Formula, Space group, System, Method, Remark, Result
AgPd(CO3)2, P-1, -, ML-r²SCAN, -, shear modulus μ 27 GPa
strontium in copper at 450 K, -, -, ML-r²SCAN, -, free energy of solute segregation to grain boundaries -2.0 eV
Ba3Zr2O7, I4/mmm, "Mn on Zr's site, in the growth that favours it most", ML-r²SCAN with HSE06 band edges, further charges may be stable, energy of defect formation with the Fermi level at the gap centre 0.6 eV
"YGaO3–K0.5Na0.5SbO3 heterointerface, strained to SrTiO3 (001)", -, -, an ML model of a dielectric-dependent hybrid + spin-orbit coupling, this method failed a lab check, valence band offset (YGaO3 relative to K0.5Na0.5SbO3) 0.4 eV
ZrTi8O6, "P2/m, no. 10", "neutral O monovacancy (V_{O}), O-rich growth conditions", ML-r²SCAN, -, ΔEf 5.6 eV
CuC10N2H8Br4, "P-1, no. 2", -, ML-r²SCAN+rVV10, -, CBM effective mass 20 m₀
CaCu8P4, I4/m, -, ML-r²SCAN, -, ΔHf -0.3 eV/atom
tetragonal Ba2ZrO4(001) contacted by tetragonal TiAl(110), -, -, ML-r²SCAN+rVV10 with HSE06 band edges, this method failed a lab check, Ec − EF at the interface 0.3 eV
Li3AuAl4Te8, "P-4, no. 81", -, ML-r²SCAN, -, bulk elastic modulus 36 GPa
amorphous Ta91Ba9 oxide, -, -, ML-r²SCAN with HSE06's shift, a learned potential made the glass; this method failed a lab check, predicted Tauc band gap 4.7 eV
Sc2OS, "P63/mmc, no. 194", (0001) surface, ML-r²SCAN+rVV10, -, WF 4.3 eV
a-Sb15Se71Si14, -, -, ML-r²SCAN+D3, a learned potential made the glass, formation energy -0.2 eV/atom
Zn(0001) on LiYF4(112) (scheelite structure), -, -, ML-r²SCAN+rVV10, this method failed a lab check, work of separation 0.3 J m⁻²
PdSi/a-ZrO2 interface, -, -, ML-r²SCAN, a learned potential made the glass, work per unit area to separate the interface without relaxation 1.6 J m⁻²
LaGd3Fe4Te4O24, "R3m, no. 160", -, ML-r²SCAN+U and HSE06, -, static εr 19
Sr2ZnO2(SO4), "P21, no. 4", -, ML-r²SCAN, -, direction-averaged phonon thermal conductivity of the isotopically pure crystal at 300 K from the Boltzmann transport equation with r2SCAN 1.2 W/(m·K)
Zr26SnO54, "R-3m, no. 166", -, ML-r²SCAN, -, bulk elastic modulus 213 GPa
a-Ge45Sb24Se31, -, -, ML-r²SCAN with HSE06's shift, a learned potential made the glass; this method failed a lab check, predicted Tauc band gap 0.4 eV
"InAsP (P fraction 0.3125)–In0.4375Al0.5625As0.9375Sb0.0625 heterointerface, strained to GaAs (110)", -, -, ML-HSE06 + spin-orbit coupling, this method failed a lab check, conduction band offset (In0.4375Al0.5625As0.9375Sb0.0625 relative to InAs0.6875P0.3125) 0.5 eV
Bi2O3, "R-3c, no. 167", "vacancy-mediated Bi self-diffusion, ion charge: 3, path: the easiest", ML-r²SCAN+U on a learned potential's paths, -, Em 1.4 eV
amorphous Ni74Hf23Ca3, -, -, ML-r²SCAN, a learned potential made the glass, dens. 10.8 g/cc
Ga2AsSb(001)/CaSn3 interface, -, -, ML-r²SCAN with HSE06 band edges, this method failed a lab check, Ec − EF at the interface -0.1 eV
BaCa6LaRh2, "P21/m, no. 11", -, ML-r²SCAN, -, shear modulus μ 11 GPa
ScNbO4, "Pbcn, no. 60", -, ML-r²SCAN+U, -, shear modulus μ 85 GPa
cubic Ag(110)/tetragonal AgGaS2(101) interface, -, -, ML-r²SCAN+rVV10, this method failed a lab check, work of separation 1.2 J m⁻²
Y2Zn3In, Fmmm, -, ML-r²SCAN, -, ΔHf -0.5 eV/atom
Fr2ZnBr4, "P21/c, no. 14", "(001) surface, from the bulk band edges", ML-HSE, -, ionization potential 6.6 eV
Ti5NbN4, "Pmmm, no. 47", (130) surface, ML-r²SCAN, -, WF 3.2 eV
Y3TiRuIr2Sn2, P312, -, ML-r²SCAN, -, bulk elastic modulus 123 GPa
CsF2, C2/c, "(111) surface, from the bulk band edges", ML-HSE, -, ionization potential 8.2 eV
Ce4Ni3Bi2Se12, "P21/m, no. 11", -, ML-HSE, -, predicted bandgap energy 0.4 eV
Rh(001) on top of MgTiO3(10−14), -, -, ML-r²SCAN+rVV10, this method failed a lab check, work of separation 1.4 J m⁻²